At the ML-r2SCAN with HSE06 band edges level, Ru on S's site in TlTaS3 (space group Pnma) (in the growth that favours it most) (remark: further charges may be stable) shows a formation energy with Fermi level in mid gap of 2.12 eV.
According to ML-r²SCAN, Ag3Mo on amorphous HfO2 with 2 O/nm² between them (remark: a learned potential made the glass) has a unrelaxed work of separation of 1.79 J/m².
According to ML-HSE, Mg₃Al₆N₅ (space group No. 164) has a predicted band gap of 0.00 eV.
At the ML-HSE level, amorphous Sb₄₉Si₅₁ (remark: a learned potential made the glass) shows a predicted gap without tail states of 1.55 eV.
According to ML-r²SCAN, the TiRh₃/CdZnTe₂ (001) contact has an interface energy of 0.68 J/m².
At the ML-r2SCAN with HSE06's shift level, amorphous Sb₅S₅₄Te₄₁ (remark: a learned potential made the glass; this method failed a lab check) shows a predicted Tauc gap of 0.79 eV.
At the ML model of a dielectric-dependent hybrid+SOC level, β-Al1.25In0.5Ga0.25O3/β-AlIn0.5Ga0.5O3 on β-Al0.5Ga1.5O3(010) (remark: this method failed a lab check) shows a hole barrier from the first layer into the second of -0.10 eV.
According to ML-r2SCAN+U on a learned potential's paths, O migration by the vacancy mechanism in CoPdO2 (space group R-3m) (path: the easiest) has a migration barrier of 4.29 eV.
At the ML-r2SCAN+rVV10 with HSE06 band edges level, P63/mmc Ti3AlC2(0001) on Fm-3m Li2Te(111), fit 3 (remark: this method failed a lab check) shows an electron barrier of 0.14 eV.
At the ML-r2SCAN+rVV10 level, I4/mcm Zr2Ni(101) on R-3c AlF3(01-12) (remark: this method failed a lab check) shows a work of separation of 1.01 J/m².
According to ML-r2SCAN+rVV10 with HSE06 band edges, Im-3m V(110) on C2/c SrAl4O7(001) (remark: this method failed a lab check) has an electron barrier of 1.36 eV.
According to ML-r²SCAN, amorphous Pt₉₄N₆ (remark: a learned potential made the glass; the modulus is about 15% above a fully relaxed glass's) has a Young's modulus of 96 GPa.
According to ML-HSE, K2Sn(BO3)2 (space group R-3m) has an electronic permittivity of 2.75.
At the ML-PBEsol+SOC level, ullmannite-type PdSbTe shows a resistivity at 300 K of 29.1 μΩ cm.
According to ML-r2SCAN+rVV10 with HSE06 band edges, the hexagonal nickel nitride (0001)/tetragonal Ba₂ZnN₂ (001) interface (remark: this method failed a lab check) has an electron barrier of 0.97 eV.
At the ML model of a dielectric-dependent hybrid+SOC level, the LaₓBi₁₋ₓScO₃ (x = 0.5)/strontium titanate heterojunction, strained to KTaO₃ (001) (remark: this method failed a lab check) shows an electron barrier from the first layer into the second of -1.04 eV.
At the ML-r2SCAN+rVV10 level, amorphous Sb₄₂Si₃₂Se₂₆ (remark: a learned potential made the glass) shows a density of 4.65 g/cm³.
According to ML-r²SCAN, Pd₂Ag₁₁Zn₇ (space group No. 123) has an energy of formation of -0.11 eV per atom.
According to ML-HSE, HfZr₁₅O₃₂ (space group No. 1) has an electronic permittivity of 4.56.
According to ML-r²SCAN, a (101̄0) slab of YNb₂C₃ (space group No. 194) has a surface energy of 1.94 J/m².
At the ML-r2SCAN+rVV10 level, Zn₄In₃Sb₄Te₄As (space group No. 2) shows an energy of formation of -0.30 eV per atom.
According to ML-r2SCAN+U+rVV10, potassium orthomolybdate (space group No. 62) has an energy of formation of -2.21 eV per atom.
According to ML-HSE, Br on the O site in Ag₂MgGeO₄ (space group No. 82) (remark: further charges may be stable) has a transition level above valence band (+1/0) of 1.92 eV.
According to ML-r²SCAN, TiNb5Ru6 (space group Immm) has a predicted band gap of 0.00 eV.